{"formula": "VNi4Ge", "sg": "C2/m", "xc": "ML-DFT (r2SCAN)", "Im ε_inter at ħω = 1.5 eV": 34.7}
{"formula": "SrNi2Ga5", "sg": "Immm", "xc": "ML-DFT (r2SCAN)", "bulk modulus under hydrostatic loading [GPa]": 78}
{"formula": "HfMoBi4", "sg": "Cm", "xc": "ML-DFT (r2SCAN)", "Im ε_inter at ħω = 0.75 eV": 36.2}
{"formula": "CuRuSO6", "sg": "C2/c", "case": "at 300 K", "xc": "ML-DFT (r2SCAN)", "median mean free path of heat carriers [nm]": 17.9}
{"formula": "Sb2Te2Se (0001) covered by TiAl3 (112)", "xc": "ML-r2SCAN+rVV10 with HSE06 band edges", "remark": "this method failed a lab check", "Schottky barrier Φp [eV]": 0.45}
{"formula": "In2Sr(PO4)3", "sg": "R-3c", "xc": "ML-r2SCAN+U", "DFT+SOC formation energy [eV/atom]": -2.35}
{"formula": "Sc2SnGe", "sg": "Pnma", "xc": "ML-DFT (r2SCAN)", "Poisson ratio": 0.257}
{"formula": "SnGe2O6", "sg": "Ibam", "case": "O_Ge", "xc": "ML-r2SCAN with HSE06 band edges", "remark": "further charges may be stable", "transition level ε(1+/0) measured down from the CBM [eV]": 2.74}
{"formula": "K3Hf2Tl3Cu4O16", "sg": "C2/m", "xc": "ML-r2SCAN shifted to the HSE06 gap", "estimated optical absorption onset relative to Eg [eV]": 0.198}
{"formula": "HfCo4B2", "sg": "Cmmm", "xc": "ML-DFT (r2SCAN)", "atomization energy per atom with SOC [eV/atom]": 5.62}
{"formula": "Ti8OGe4", "sg": "P-4m2", "xc": "ML-DFT (r2SCAN)", "smallest principal Drude plasma energy ħω_p [eV]": 1.75}
{"formula": "YFe11B", "sg": "P4/nmm", "xc": "ML-DFT (r2SCAN)", "Im ε_inter at ħω = 0.5 eV": 77}